Properties predicted by machine learning for real and hypothetical materials (not first-principles results)

Formula, Functional, Remark, W_sep [J m⁻²]
Al3Sc(111) coating on Ta-terminated TaB2(0001), ML-r²SCAN+rVV10, this method failed a lab check, 4.07
Pd(111) coating on RuO2(110), ML-r²SCAN+rVV10, this method failed a lab check, 1.88